Ba2SnS4(110) surface [Ama2], from the bulk band edges by ML-r2SCAN+rVV10 -> E_vac − E_VBM 6.41 eV